Estimates for ideal, clean interfaces

a film of orthorhombic AgCuS(001) on tetragonal LaOF(101) was studied in ML-predicted r2SCAN+rVV10, where its ideal work of separation (W$_{sep}$) equals 0.8 J m⁻².
a film of zircon-type CaCrO$_{4}$(110) on trigonal La$_{2}$O$_{3}$(0001) was studied in ML-predicted r2SCAN+rVV10, where its ideal work of separation (W$_{sep}$) equals 0.6 J m⁻².
Within ML-predicted r2SCAN+rVV10, a film of hexagonal Sc$_{5}$Ge$_{3}$(10$\bar{1}$0) on tetragonal MnGa(001) is found to have an ideal work of separation (W$_{sep}$) of 3.1 J m⁻².
a film of rhombohedral Sb(0001) on CrB-type NiB(111) was studied in ML-predicted r2SCAN+rVV10, where its ideal work of separation (W$_{sep}$) equals 1 J m⁻².
Within ML-predicted r2SCAN+rVV10, Im-3m Ra(110) on P63mc InN(0001)B (remark: this method failed a lab check: work of separation) is found to have an ideal work of separation (W$_{sep}$) of 2.4 J m⁻².
Within ML-predicted r2SCAN+rVV10, C2/c CaAl4O7(100) on R-3m KDyS2(10-14) is found to have an ideal work of separation (W$_{sep}$) of 0.8 J m⁻².
Within ML-predicted r2SCAN+rVV10, Fddd TiSi2(010) on Fm-3m LiI(111) (remark: this method failed a lab check: work of separation) is found to have an ideal work of separation (W$_{sep}$) of 0.5 J m⁻².
P6/mmm YSi2(10-11) on Fm-3m MgS(100) was studied in ML-predicted r2SCAN+rVV10 (remark: this method failed a lab check: work of separation), where its ideal work of separation (W$_{sep}$) equals 0.4 J m⁻².
Within ML-predicted r2SCAN+rVV10, a film of cubic BAs(111)B on trigonal Nd$_{2}$O$_{2}$Se(0001) is found to have an ideal work of separation (W$_{sep}$) of 1.3 J m⁻².
a film of hexagonal Li$_{3}$P(0001) on zircon-type CaCrO$_{4}$(100) was studied in ML-predicted r2SCAN+rVV10, where its ideal work of separation (W$_{sep}$) equals 0.8 J m⁻².
Y(0001)/NbB(010) was studied in ML-predicted r2SCAN+rVV10 (remark: this method has passed no lab check, and failed one on pairs that react), where its separation work equals 3.4 J m⁻².
Within ML-predicted r2SCAN+rVV10, a film of tetragonal Ta$_{3}$B$_{2}$(111) on rhombohedral RbSmO$_{2}$(10$\bar{1}$1) (remark: this method failed a lab check: work of separation) is found to have an ideal work of separation (W$_{sep}$) of 1.8 J m⁻².